Nb5Se4(100) contact on hafnium silicate (110) by ML-r2SCAN+rVV10 with HSE06 band edges (remark: this method failed a lab check) => n-type barrier height 2.0 eV
MgCu2(111) contact on iron trigallide (111) by ML-r2SCAN+rVV10 with HSE06 band edges (remark: this method failed a lab check) => n-type barrier height 0.4 eV
I4/mcm Mo2B(001) on P-3m1 PtS2(0001) by ML-r2SCAN+rVV10 with HSE06 band edges (remark: this method failed a lab check) => n-type barrier height 0.7 eV
zirconium digermanide (021) contact on CuBSe2(110) by ML-r2SCAN+rVV10 with HSE06 band edges (remark: this method failed a lab check) => n-type barrier height 1.4 eV
P6222 TaGe2(10-10) on Cmc21 Si2N2O(010) by ML-r2SCAN+rVV10 with HSE06 band edges (remark: this method failed a lab check) => n-type barrier height 4.0 eV
holmium arsenide (100) contact on CaZn2As2(0001) by ML-r2SCAN+rVV10 with HSE06 band edges (remark: this method failed a lab check; 4f levels left out) => n-type barrier height 1.1 eV
neodymium hexaboride (111) contact on BiGaO3(001) by ML-r2SCAN+rVV10 with HSE06 band edges (remark: this method failed a lab check; 4f levels left out) => n-type barrier height 0.3 eV
gadolinium antimonide (100) contact on zirconium triselenide (001), coincidence cell 2 by ML-r2SCAN+rVV10 with HSE06 band edges (remark: this method failed a lab check; 4f levels left out) => n-type barrier height 0.2 eV
indium(101) contact on YAG(100) by ML-r2SCAN+rVV10 with HSE06 band edges (remark: this method failed a lab check) => n-type barrier height 1.9 eV
titanium diselenide (0001) contact on Si3Ge(112) [diamond structure (110)], coincidence cell 3 by ML-r2SCAN+rVV10 with HSE06 band edges (remark: this method failed a lab check) => n-type barrier height 0.3 eV
Pmmn RuB2(100) on P-6m2 InSe(0001) by ML-r2SCAN+rVV10 with HSE06 band edges (remark: this method failed a lab check) => n-type barrier height -0.1 eV
rhenium(10-10) contact on SrCuAs(10-10) by ML-r2SCAN+rVV10 with HSE06 band edges (remark: this method failed a lab check) => n-type barrier height 0.7 eV